ML estimates for possibly hypothetical materials (not calculations):

monoclinic Cu9O8(O2) (P21/c) was studied in ML-r2SCAN+U, where its predicted band gap equals 0.3 eV.
Ti9Mn7Sn3SeO40 (P21) was studied in ML-r2SCAN+U, where its shear modulus of elasticity equals 96 GPa.